Machine-learning estimates, not calculations

estimated HSE06 run on zinc blende InP (F-43m), (Sc_In + Mo_In) complex finished: binding energy (positive if they attract) (Fermi level at the valence band's top) = -0.07 eV